Estimated by a model fitted to DFT

Crystal & Theory & Remark & Work of separation W$_{sep}$ [J/m^2] \\
\hline
Fm$\bar{3}$m Ir(111)/Pnma Fe$_{3}$C(010) & ML-estimated r2SCAN+rVV10 & - & 5.82 \\
Pm$\bar{3}$m SrHg(111)/Fm$\bar{3}$m Ni(100) & ML-estimated r2SCAN+rVV10 & - & 2.45 \\
I$\bar{4}$ Ni$_{3}$P(110)/P$\bar{3}$m1 CaCd$_{2}$P$_{2}$(0001) & ML-estimated r2SCAN+rVV10 & this method failed a lab check: work of separation & 1.35 \\
R$\bar{3}$m RbHoSe$_{2}$(10$\bar{1}$4)/Fm$\bar{3}$m Rb$_{2}$O(111) & ML-estimated r2SCAN+rVV10 & - & 0.44 \\